These calculated values have been blurred a little, so none is exact

Within approximate HSE06, the H_i-H_i pair in 4H-SiC is found to have a ε(0/-2) referenced to the valence band edge of 3.24 eV.

Within approximate HSE06, the nearest-neighbour pair of one La atom in place of a host Al atom and the Zn-on-Al substitution in α-Al2O3 is found to have a ε(0/-1) − E_V of 1.37 eV.

A Sc atom occupying a Zr site in monoclinic ZrO2 was studied in approximate HSE06 (remark: the host may rearrange around Sc_Zr(+1)), where its +1/0 thermodynamic level (from VBM) equals -0.29 eV.

Within approximate HSE06, a sulfur vacancy beside selenium substituting for sulfur in molybdenite (MoS2) (P63/mmc) (remark: Se_S–v_S(-1) has its parts in two layers; at or just beyond a band edge in HSE06) is found to have a position of the -1/-2 level above the VBM of 1.33 eV.

Within approximate HSE06, the nearest-neighbour pair of the As-on-Si substitution and substitutional Al on the Si site in quartz (SiO2) (P3221) is found to have a +1/0 level relative to the VBM of 0.13 eV.

A complex of Ga at a Hf site and Y replacing a Zr atom in HfZrO4 (Pc) (an ordered alloy) was studied in approximate HSE06 (remark: the host may rearrange around Ga_Hf–Y_Zr(+1)), where its location of ε(+1/0) above the valence band edge equals 0.51 eV.

Within approximate HSE06, N on Te's site next to P on Te's site in zinc-blende ZnTe (remark: the host may rearrange around N_Te–P_Te(+2)) is found to have a transition level for +2/-2 relative to the VBM of 0.33 eV.

Within approximate HSE06, the first-neighbour pair formed by the V_Ga defect and the P vacancy in zinc-blende GaP is found to have a transition level above valence band (-2/-3) of 1.79 eV.